# Machine-learning estimates for possibly hypothetical materials

1. Ra2VSiTeBrO12 in I-4, tetragonal: ML-DFT (r2SCAN) vibrational free energy at 600 K -57 meV atom⁻¹
2. RbTl2YCl6 in R3, rhombohedral: ML-DFT (r2SCAN) Eg (r2SCAN, no SOC) 4.76 eV